# ML estimates for possibly hypothetical materials

Task: estimate the ML-DFT-HSE06 result for orthorhombic C6H10N2O4 (Ibam).
Answer: estimated VBM–CBM gap 5.05 eV

Q: What does ML-DFT (LDA) give for orthorhombic NbAu2 (Pmc21)?
A: The shear elastic modulus is 69 GPa.

Q: What does ML-DFT-r2SCAN give for tetragonal Y2Ni4AuSi3 (P42/m)?
A: The bare plasma frequency ωpl is 4.06 eV.

Task: estimate the ML model of a dielectric-dependent hybrid+SOC result for Ca0.5Pb0.5HfO3/lanthanum scandate grown on SrHfO3(001) (remark: this method failed a lab check).
Answer: valence band offset of Ca0.5Pb0.5HfO3 with respect to LaScO3 0.99 eV

Task: estimate the ML-r2SCAN with HSE06 band edges result for F on the O site (FO) in tetragonal double perovskite Sr2CaWO6 (in the growth limit that most favours this defect) (remark: further charges may be stable).
Answer: defect formation energy E^f for a mid-gap Fermi level -0.74 eV

Task: estimate the ML-r2SCAN+rVV10 on a learned potential's paths result for interstitial Zn (Zn_i) diffusion in monoclinic ordered ZnS0.5Se0.5 (P21) (ion charge: 2, path: the easiest).
Answer: migration barrier 0.46 eV

Q: What does ML-DFT-r2SCAN give for AgScP2S6 (P-1)?
A: The effective mass (holes) is 1.94 m_0.

Task: estimate the ML-RPBE result for monoclinic La2Si2O(31-1) surface (C2/m).
Answer: DFT-RPBE adsorption energy E_ads of H -0.34 eV

Q: What does ML-DFT-r2SCAN give for monoclinic Sn8Nb7O24(AsO4) (Cm)?
A: The E_f is -2.21 eV atom⁻¹.

Q: What does ML-r2SCAN+rVV10 give for orthorhombic Rb2CoYS4 (Fddd)?
A: The E_f is -1.45 eV atom⁻¹.

Task: estimate the ML-r2SCAN+rVV10 result for monoclinic Cs2LiVS4 (P21/m).
Answer: effective mass (holes) 2.03 m_0

Q: What does ML-RPBE give for orthorhombic Sr2Ni9Ga(010) surface (Cmmm)?
A: The DFT-RPBE adsorption energy E_ads of O is -0.99 eV.

Q: What does ML-r2SCAN with HSE06's shift give for glassy (B2O3)0.92(Bi2O3)0.08 (remark: a learned potential made the glass; this method failed a lab check)?
A: The estimated Eg (Tauc) is 5.76 eV.

Q: What does ML-DFT-HSE06 give for triclinic Ag8Ga7AlO16(010) surface (P1) (from the bulk band edges)?
A: The E_vac − E_VBM is 6.95 eV.

Task: estimate the ML-r2SCAN+rVV10 result for rhombohedral TaMn5Te2Se8S8 (R-3m).
Answer: incompressibility 33.8 GPa

Task: estimate the ML-r2SCAN+rVV10 result for glassy Ge7Sb45Se48 (remark: a learned potential made the glass).
Answer: dens. 5.32 g/cm^3